# Surrogate-model predictions for real and hypothetical materials

| formula | symmetry | system | method | remark | result |
|---|---|---|---|---|---|
| amorphous Ti75La18Si7 oxide | - | - | ML-r2SCAN+rVV10 | a learned potential made the glass | density 4.37 g/cm³ |
| Ga₂Hg₃In₂Rb₄Te₁₂Zn | C2/c | temperature: 300 | ML-r2SCAN | - | mean lattice thermal conductivity with one isotope of each element at 300 K by the Boltzmann equation in r2SCAN 0.252 W/(m K) |
| LaTe on InAlAs2(110) | - | - | ML-r2SCAN | - | interface energy 0.16 J/m² |
| Si(110) covered by ScCo, with Ga segregation | - | - | ML-r2SCAN with HSE06 band edges | this method failed a lab check | electron barrier 0.36 eV |